formula	symmetry	system	theory	migration barrier [eV]
Zr3CoC	Cmcm	C migration by the vacancy mechanism, path: the easiest	ML-r2SCAN on a learned potential's paths	2.54
trigonal Ca$_{2}$LuS$_{3}$	P-3m1	S$_{\mathrm{i}}$ migration, path: the easiest	ML-r2SCAN on a learned potential's paths	0.66
orthorhombic Ge$_{2}$Ni$_{3}$	Cmcm	germanium diffusion via vacancies, path: the easiest	ML-r2SCAN on a learned potential's paths	0.92
hexagonal elemental tantalum	P6$_{3}$/mmc	tantalum diffusion via vacancies, path: the easiest	ML-r2SCAN+rVV10 on a learned potential's paths	0.80
HgRh2Se4	Fd-3m	Se migration by the interstitial mechanism, path: the easiest	ML-r2SCAN on a learned potential's paths	0.39
Na2Ho2B2WO10	P21/c	Na migration by the interstitial mechanism, charge: 1, path: the easiest	ML-HSE06 on a learned potential's paths	0.19
Na2C2O4	P21/c	O migration by the vacancy mechanism, charge: -2, path: the easiest	ML-HSE06 on a learned potential's paths	0.68
C4H10INO	P21/c	H migration by the vacancy mechanism, charge: 2, path: the easiest	ML-HSE06 on a learned potential's paths	0.41
cubic lanthanum mononitride	Fm-3m	La$_{\mathrm{i}}$ migration, ion charge: 3, path: the easiest	ML-HSE06 on a learned potential's paths	0.78
Ti3Cu4Si2	P-62m	Ti migration by the interstitial mechanism, path: the easiest	ML-r2SCAN on a learned potential's paths	0.92
orthorhombic Au$_{4}$K$_{3}$Te$_{4}$	Pbam	K$_{\mathrm{i}}$ migration, path: the easiest	ML-r2SCAN on a learned potential's paths	0.27
cubic Co$_{6}$La$_{12}$Si	Im-3	lanthanum diffusion via vacancies, path: the easiest	ML-r2SCAN on a learned potential's paths	0.50